{"formula": "monoclinic Ni₃As₄PdPb₂O₁₉", "sg": "No. 11", "xc": "ML-HSE06", "estimated band gap Eg [eV]": 1.96}
{"formula": "orthorhombic YScSe₃ (yttrium scandium selenide)", "sg": "No. 62", "xc": "ML-HSE06", "estimated band gap Eg [eV]": 1.92}